To the reader: each result here is what a machine-learned model estimates the named functional would give, not a calculation or measurement. Some random noise has been added.

Going by estimated HSE06, the pair stabilization energy (energy saved by combining two neutral defects into a neutral complex) for the Bi-on-Sn substitution paired with a single W interstitial at nearest-neighbour distance in rutile SnO2 should be about 0.96 eV.
According to estimated HSE06, the pair binding energy for one Pd atom in an interstitial position directly beside one Si atom in place of a host As atom in In0.5Ga0.5As, with In and Ga in alternate (001) planes (the real alloy is mostly random) (remark: all defects neutral) equals 0.8 eV.
Here the complex binding energy (sum of the two neutral formation energies minus that of the neutral pair) for one B atom in an interstitial position and a single Cd atom replacing Mg side by side in MgO is given by estimated HSE06 as 1.6 eV.
Within estimated HSE06, the pair stabilization energy (energy saved by combining two neutral defects into a neutral complex) for a defect pair in rock-salt MgO with the O monovacancy next to Ni substituting for Mg comes to about 2.1 eV.
Turning to the Nb interstitial adjacent to a single Bi atom replacing P in InP (F-43m) (remark: all defects neutral), the estimated HSE06 defect-pair binding energy amounts to 0.3 eV.
According to estimated HSE06, the binding energy (cost of moving the two defects far apart, all species neutral) for As occupying one N site directly beside Te occupying one N site in Si3N4 (P63/m) equals 0.96 eV.
System: Cu occupying one In site adjacent to interstitial Zr in In2O3 (remark: all defects neutral); functional: estimated HSE06; defect-pair binding energy: 4.8 eV.
The estimated HSE06 prediction for the pairing energy (isolated neutral defects minus neutral pair, positive if bound) of the N_O substitutional defect next to one Cu atom in place of a host Mg atom in MgO is 0.8 eV.
Result for Mo at an interstitial site directly beside Bi at a site normally held by O in zircon, ZrSiO4, estimated HSE06 level, neutral-pair binding energy (positive when the pair is more stable than its separate neutral parts): 4.0 eV.
Next is a single Pd interstitial in the first coordination shell of a single Fe atom replacing Al in rhombohedral LaAlO3, where estimated HSE06 puts the defect-pair binding energy (all species neutral, positive for attraction) at 1.48 eV.
Density functional theory with estimated HSE06 puts the binding energy (energy released when two neutral defects form a neutral pair) for a defect pair in Al2O3 (C2/m) with a single O vacancy next to Y at a site normally held by Al at about 0.0 eV.
We consider the first-neighbour pair formed by a single S adatom and F substituting for S in monolayer WS2, for which the estimated HSE06 neutral-pair binding energy (positive when the pair is more stable than its separate neutral parts) is 2.79 eV.
With the estimated HSE06 functional, the complex binding energy (sum of the two neutral formation energies minus that of the neutral pair) for a complex of In substituting for B and P occupying one N site at nearest-neighbour separation in BN (F-43m) works out to -1.1 eV.
If you need the defect-defect binding energy for Se occupying one O site as a nearest neighbour of the Re_Hf substitutional defect in HfO2 (P21/c) (remark: all defects neutral), estimated HSE06 gives 1.19 eV.
Next is Al on the Ga sublattice and the Mo_i defect side by side in zinc-blende GaP (remark: all defects neutral), where estimated HSE06 puts the pairwise binding energy at 0.45 eV.
In estimated HSE06, the neutral complex binding energy associated with Ca substituting for In adjacent to a single Fe interstitial in In2O3 (Ia-3) is 3.28 eV.
